Machine-learning estimates, not calculations

compound, space group, system, method, remark, ε(-2/-3) − E_V [eV]
HfO2, Pca21, vacancy of Hf next to interstitial N, ML-estimated HSE06, shallow levels aren't counted, 3.23